Approximate values from a learned model (not calculations):

* double perovskite Ca2CoO6Ta: ML-r2SCAN+U G-modulus 110 GPa
* O4PSn (space group Pc): ML-r2SCAN+U G-modulus 31.3 GPa
* NiPt2Zn (space group P4/mmm): ML-PBEsol + SOC resistivity ρ at 300 K 9.0 μΩ cm
* InGaZnO4(11-20)/triclinic HfZrO4(001) [baddeleyite (001)] interface: ML-r2SCAN+rVV10 (remark: this method failed a lab check) separation work 1.72 J m⁻²
* Ag2Au9Sb (space group P4/mmm), (104) surface: ML-RPBE DFT-RPBE adsorption energy E_ads of O 1.74 eV
* ZrTe3(001)/InP(110) interface: ML-r2SCAN+rVV10 (remark: this method failed a lab check) separation work 0.31 J m⁻²
* Ni(111)/1L-h-BN junction: ML-r2SCAN+rVV10 rigid work of separation 0.79 J m⁻²
* O16Si5Zn6 (space group I-43m): ML-r2SCANh (remark: without LO-TO splitting) highest-frequency Γ mode without LO–TO splitting 1052 cm-1